Estimates, from a fitted model

For each compound: ML-estimated band gap [eV]; ML-estimated formation enthalpy per atom [eV/atom]; ML-estimated Debye temperature θ_D [K]; ML-estimated Young modulus [gigapascals]; ML-estimated modulus of rigidity [gigapascals]
Cu4P2Se6O21 | 3.07, -1.2, 316, 60, 24
Te2SeCl2O10 | 3.33, -0.77, 236, 37.0, 15
ZnBi2S4 | 1.37, -0.50, 202, 49.6, 19
K3Al2NdO6 | 5.30, -2.9, 424, 97, 38
KErSnS4 | 2.47, -1.4, 209, 38.4, 15
Si0.28SeSn0.72 | 1.14, -0.45, 192, 40.1, 16
O0.03C0.97 | 2.66, -0.03, 1123, 312, 130
CsAuBr4 | 1.90, -0.9, 97.2, 12.3, 4.7
Gd1.9Nd0.1O3 | 5.46, -3.8, 372, 153, 59
Ba3Zr3Ag6Sn2S14 | 1.76, -1.2, 225, 56, 22
TeO | 2.18, -0.8, 221, 58, 24
In0.97Ga0.03As | 0.43, -0.29, 245, 71, 29
Mg0.94Cd2.06P2 | 1.31, -0.42, 284, 76, 30
La2CdSe4 | 1.92, -1.8, 202, 59, 22
Li0.5Zn0.5Ge0.14Ga1.86N3 | 2.96, -0.58, 577, 224, 90
La0.95Sm0.05BiSSeO | 0.49, -1.9, 215, 77, 30